Estimated by a model fitted to DFT

crystal, method, remark, interfacial work of separation [J/m^2]
CoAl (110)–4H-type SiC (11−20) interface, ML-r²SCAN+rVV10, this method failed its lab check, 3.06
Fm-3m Rh(111) on R-3m Bi2Se3(0001), ML-r²SCAN+rVV10, this method failed a lab check: work of separation, 1.49
rhombohedral Y2C (0001)/hexagonal LiO (10-10), ML-r²SCAN+rVV10, this method failed a lab check: work of separation, 5.56
orthorhombic NiGe (011)/orthorhombic GeAsSe (001), ML-r²SCAN+rVV10, this method failed a lab check: work of separation, 0.44
sodalite-type Ca4Al6O13 (100)/cubic GaN (100), ML-r²SCAN+rVV10, -, 2.29
cubic CaS (100)/ReO3-type UO3 (100), ML-r²SCAN+rVV10, -, 0.61
trigonal TiSe2 (0001)/cubic BaF2 (110), ML-r²SCAN+rVV10, this method failed a lab check: work of separation, 0.25
t-HfO2 (101)/orthorhombic ZnGeN2 (100), ML-r²SCAN+rVV10, -, 1.83
Al3Sc (111)–Ti5Si3 (10−10) interface, ML-r²SCAN+rVV10, "this method has passed no lab check, and failed one on pairs that react", 2.75
tetragonal Sr3Ti2O7 (001)/orthorhombic YCuS2 (001), ML-r²SCAN+rVV10, -, 0.63
P4/nmm BaZrN2(001) on P42/mnm ZnF2(100), ML-r²SCAN+rVV10, -, 0.76
H-phase Ti2AlN (10-10)/tetragonal TbPO4 (100), ML-r²SCAN+rVV10, this method failed a lab check: work of separation, 0.79
D03 Fe3Si (111)/orthorhombic SrSn (010), ML-r²SCAN+rVV10, -, 1.59
P63/mmc PtSb(10-11) on P63/mmc TiSe(10-10), ML-r²SCAN+rVV10, -, 1.45
I41/amd Sn(101) on P4/mmm MnGa(001), ML-r²SCAN+rVV10, -, 2.5
cubic ZrN (100)/rhombohedral Ni3C (10-14), ML-r²SCAN+rVV10, -, 3.39